{"compound": "LaPbNbO6", "space_group": "P-31c", "method": "ML-r2SCAN", "transverse elastic wave velocity v_t [km s⁻¹]": 2.65}
{"compound": "HoTa2Ge2", "space_group": "I4/mmm", "method": "ML-r2SCAN", "transverse elastic wave velocity v_t [km s⁻¹]": 2.20}
{"compound": "CaSi3(SO4)6", "space_group": "R3", "method": "ML-r2SCAN", "transverse elastic wave velocity v_t [km s⁻¹]": 3.80}
{"compound": "BaPdAl3", "space_group": "I4mm", "method": "ML-r2SCAN", "transverse elastic wave velocity v_t [km s⁻¹]": 2.61}